non-crystalline antimony-selenium-sulfur (11 at.% Sb, 8 at.% Se and 81 at.% S) was studied in ML-r2SCAN+rVV10 (remark: a learned potential made the glass), where its mass density (ρ) equals 2.72 g cm⁻³. amorphous Bi64Al19Si17 oxide was studied in ML-r2SCAN+rVV10 (remark: a learned potential made the glass), where its mass density (ρ) equals 6.93 g cm⁻³. non-crystalline Zn₂₆Al₁₂.₃Si₅.₇O₅₅.₉ was studied in ML-r2SCAN+rVV10 (remark: a learned potential made the glass), where its mass density (ρ) equals 4.26 g cm⁻³. Within ML-r2SCAN+rVV10, non-crystalline Si₂₃Ba₁₈.₁O₄₈.₃N₁₀.₆ (remark: a learned potential made the glass) is found to have a mass density (ρ) of 4.18 g cm⁻³. amorphous Sn63In21Mg16 oxide was studied in ML-r2SCAN+rVV10 (remark: a learned potential made the glass), where its mass density (ρ) equals 6.28 g cm⁻³. amorphous Zr73Hf27 oxynitride with 17% N was studied in ML-r2SCAN+rVV10 (remark: a learned potential made the glass), where its mass density (ρ) equals 6.69 g cm⁻³. Within ML-r2SCAN+rVV10, amorphous Pb45Ca24Si18Ti13 oxide (remark: a learned potential made the glass) is found to have a mass density (ρ) of 5.93 g cm⁻³. Within ML-r2SCAN+rVV10, amorphous Sb55Te27Ge18 (remark: a learned potential made the glass) is found to have a mass density (ρ) of 5.95 g cm⁻³.